formula  space group  case  method  result
Ti5CO5  C2/m  -  ML-r²SCAN  DOS at EF with SOC 0.354 per eV per atom
Ca2OSe  I-42d  -  ML-r²SCAN  largest effective transverse piezoelectric coefficient of a clamped film 0.81 C m⁻²
Al6 Ca1 Pt1  P4/mmm, no. 123  -  ML-r²SCAN  real part ε1 of the complex permittivity for 633 nm light 3.0
Ca3BiO3Cl3  Pnma  -  ML-r²SCAN  energy distance from the lowest conduction band to the next 0.00 eV
Ba1 Cu1 F6  P-1, no. 2  -  ML-r²SCAN and HSE06  max. polar LO freq. 661 cm⁻¹
Ac1 N1 O4  Pmmn, no. 59  -  ML-r²SCANh  V/N 14.4 Å³ per atom
Mg4PdAu  C2/c  -  ML-r²SCAN  electrical resistivity times electron MFP 14.1 ×10⁻¹⁶ Ω m²
Ca1 Ga6 O18 Sr6 Zr1  R-3, no. 148  (11-20)-oriented surface, from the bulk band edges  ML-HSE06  electron affinity 0.72 eV